ML-r2SCAN meta-GGA gives a-Te0.75Mo0.25 (remark: a learned potential made the glass) a static dielectric constant ε_0 of 21.7. ML-r2SCAN meta-GGA gives amorphous La75Sc25 oxynitride with 16% N (remark: a learned potential made the glass) a static dielectric constant ε_0 of 26.4. ML-r2SCAN meta-GGA gives a-In0.58Si0.24Ga0.18O1.62 (remark: a learned potential made the glass) a static dielectric constant ε_0 of 12.0. ML-r2SCAN meta-GGA gives amorphous Sb29Ta20Te34Se17 (remark: a learned potential made the glass) a static dielectric constant ε_0 of 29.1.